Pd(111) on CaZrO3(001) (orthorhombic perovskite structure) | ML-r²SCAN+rVV10 with HSE06 band edges | Schottky barrier Φ<sub>n</sub> 2.52 eV
Zr(0001) on Pb-ended PbTiO3(100) (tetragonal perovskite structure) | ML-r²SCAN+rVV10 with HSE06 band edges | Schottky barrier Φ<sub>n</sub> 0.56 eV